Machine-learning estimates, not calculations

compound & method & remark & ideal work of separation (W_sep) [J/m2] \\
\hline
Pm-3n Mo3Si(110) on Fd-3m LiZn(110) & ML-r2SCAN+rVV10 & - & 3.2 \\
TaN(10-11) [P-6m2] on rhombohedral CuRhO2(01-12) & ML-r2SCAN+rVV10 & this method failed a lab check: work of separation & 3.7 \\
cubic LaPb3(100) on cubic YZn(110) & ML-r2SCAN+rVV10 & - & 1.9 \\
tetragonal Ta2Si(112) on tetragonal NbIr(100) & ML-r2SCAN+rVV10 & - & 5.2 \\
P213 PtAl(111) on Cmcm VB(111) & ML-r2SCAN+rVV10 & - & 3.7 \\
Pnma SrHfO3(010) on P63/mmc InGaO3(11-20) & ML-r2SCAN+rVV10 & - & 2.2 \\
P42/mnm CrO2(100) on Fm-3m ScN(100) & ML-r2SCAN+rVV10 & this method failed a lab check: work of separation & 2.1 \\
W(110) [Im-3m] on tetragonal Na4OI2(001) & ML-r2SCAN+rVV10 & this method failed a lab check: work of separation & 0.5 \\
hexagonal BN(0001) on rhombohedral Ca2PI(0001) & ML-r2SCAN+rVV10 & - & 0.2 \\
R-3m PdCoO2(01-15) on Pm-3m TiRu(100) & ML-r2SCAN+rVV10 & - & 4.8 \\
orthorhombic NiGe(101) on hexagonal ZrTe(11-20) & ML-r2SCAN+rVV10 & - & 2.4 \\
cubic CoAl(100) on cubic Ge(111) & ML-r2SCAN+rVV10 & this method failed a lab check: work of separation & 4 \\